Rough figures, taken from calculations and perturbed at random

crystal & system & theory & remark & result \\
\hline
monoclinic HfO$_{2}$ & Ta$_\text{Hf}$–Ca$_\text{Hf}$ center & approximate HSE06 hybrid DFT & the host may rearrange around Ca_Hf–Ta_Hf(+1) & E(+1/-1) - E$_{VBM}$ 0.85 eV \\
monoclinic ZrO$_{2}$ & V$_\text{Zr}$–V$_\text{O}$ center & approximate HSE06 hybrid DFT & the host may rearrange around v_O–v_Zr(0) & E(0/-2) - E$_{VBM}$ 1.5 eV \\
GaN & Ga$_\text{i}$–In$_\text{Ga}$ center & approximate HSE06 hybrid DFT & the host may rearrange around In_Ga–Ga_i(-1) & E(+1/-1) - E$_{VBM}$ 3.17 eV \\